Surrogate-model predictions

{"formula": "tetragonal ZrO2", "case": "N_O-V_O pair carrying total charge -1", "xc": "ML-r2SCAN", "activation energy for migration [eV]": 3.17}
{"formula": "LiTaO3", "sg": "R3c", "case": "B on interstitial sites in the +1 charge state, rhombohedral", "xc": "estimated HSE06", "migration enthalpy [eV]": 1.22}